Estimates for ideal, clean interfaces

Crystal & Method & Remark & Ideal work of separation [J/m²] \\
\hline
Pnnm InS(100) on Cmc21 SrBi2Ta2O9(100) & estimated r2SCAN+rVV10 & - & 0.42 \\
Pd$_{16}$S$_7$(110) on a Hf$_3$AlN(001) substrate & estimated r2SCAN+rVV10 & - & 4.05 \\
PtAl(100) on a ThTe(100) substrate & estimated r2SCAN+rVV10 & - & 3.59 \\
Pd$_3$Sn(100) on a CoB(210) substrate & estimated r2SCAN+rVV10 & - & 3.93 \\
I4/mcm CoSn2(100) on P213 CoSi(111) & estimated r2SCAN+rVV10 & - & 2.59 \\
Co$_2$Al$_9$(001) on a LaAsTe(101) substrate & estimated r2SCAN+rVV10 & this method failed a lab check: work of separation & 0.99 \\
Ti$_2$AlC(0001) on a Nd$_2$O$_2$Te(103) substrate & estimated r2SCAN+rVV10 & this method failed a lab check: work of separation & 2.14 \\
LaTe(100) on a ScSi(010) substrate & estimated r2SCAN+rVV10 & - & 0.93 \\
Al(100) on a Si(111) substrate & estimated r2SCAN+rVV10 & this method failed a lab check: work of separation & 2.19 \\
ZrC(100) on a HfRu(100) substrate & estimated r2SCAN+rVV10 & - & 5.02 \\
ScSe(100) on a Cu$_2$CdGeSe$_4$(001) substrate & estimated r2SCAN+rVV10 & this method failed a lab check: work of separation & 0.57 \\
Ti$_3$InN(100) on a TbHg(110) substrate & estimated r2SCAN+rVV10 & - & 2.66 \\
ZrRh$_3$(100) on an AlB$_2$(10$\bar{1}$2) substrate & estimated r2SCAN+rVV10 & - & 4.84 \\
MgSiAs$_2$(101) on a LaSeF(10$\bar{1}$0) substrate & estimated r2SCAN+rVV10 & - & 0.67 \\
Cu(100) on a CaGe$_2$O$_5$(10$\bar{1}$) substrate & estimated r2SCAN+rVV10 & this method failed a lab check: work of separation & 1.53 \\
MnPt(101) on a SrPd$_5$(10$\bar{1}$0) substrate & estimated r2SCAN+rVV10 & - & 3.62 \\
W$_5$Si$_3$(100) on a Ta(110) substrate & estimated r2SCAN+rVV10 & - & 3.68 \\
R-3m Pt3Te4(0001) on P4mm PbTiO3(100) & estimated r2SCAN+rVV10 & this method failed a lab check: work of separation & 0.44 \\
HoS(100) on a V$_3$B$_2$(100) substrate & estimated r2SCAN+rVV10 & - & 2.36 \\
Tm(0001) on a Ni$_3$S$_2$(10$\bar{1}$1) substrate & estimated r2SCAN+rVV10 & - & 3.52 \\
Fm-3m K2Pt(110) on Fm-3m SrO(100) & estimated r2SCAN+rVV10 & - & 0.52 \\
TaSi$_2$(10$\bar{1}$0) on a NbC(100) substrate & estimated r2SCAN+rVV10 & - & 2.57 \\
SrGa$_4$(101) on a Mg(10$\bar{1}$0) substrate & estimated r2SCAN+rVV10 & - & 1.42 \\
P6/mmm TaB2(10-11) on P-3m1 MgBe2N2(0001) & estimated r2SCAN+rVV10 & this method failed a lab check: work of separation & 0.73 \\
F-43m HfPdSn(100) on P213 FeSi(100) & estimated r2SCAN+rVV10 & - & 2.94 \\
TiAl(101) on ScN(001) (rock salt structure) & estimated r2SCAN+rVV10 & this method failed its lab check & 1.44 \\
Im-3m Cs(111) on I4/mmm In(101) & estimated r2SCAN+rVV10 & - & 0.66 \\
orthorhombic BaTiO$_3$(100) on a BiOCl(001) substrate & estimated r2SCAN+rVV10 & - & 0.58 \\
ScSe(100) on a CrB(010) substrate & estimated r2SCAN+rVV10 & - & 2.26 \\
Pnma CaZrO3(100) on Cmc21 BaMgF4(010) & estimated r2SCAN+rVV10 & - & 1.07 \\
Tl(0001)–baddeleyite-structured HfO$_2$($\bar{1}$11) interface & estimated r2SCAN+rVV10 & this method failed a lab check: a work of adhesion's change between two substrates & 0.54 \\
PtGe$_2$(010) on a ScAl$_3$N$_4$(010) [wurtzite (11-20)] substrate & estimated r2SCAN+rVV10 & this method failed a lab check: work of separation & 1.7 \\